Crystal & Space group & Method & Remark & Result \\
\hline
Hf$_{2}$Pd$_{3}$Sn$_{5}$ & Cmc2$_{1}$ & ML-r²SCAN & - & DOS(E$_{F}$) (with SOC) 0.33 per eV per atom \\
Mn$_{4}$Al$_{3}$SnMo$_{12}$ & I4/mmm & ML-r²SCAN & - & largest principal plasma frequency 3.0 eV \\
FeRu3Cu4 & C2/m & ML-r²SCAN & - & lowest Drude plasma frequency 2.7 eV \\
LaTe$_{2}$Au$_{3}$ & Cmmm & ML-r²SCAN & probably metallic, and in good metals electrons carry most of the heat & minimum phonon thermal conductivity 0.33 W/(m·K) \\